Calculated results with some random noise added

Task: estimate the approximate HSE06 result for a nearest-neighbor pair of O substituting for N and Be in place of one B atom in bulk hexagonal BN.
Answer: binding energy for Be_B(-1) + O_N(+1) → Be_B–O_N(0) 2.67 eV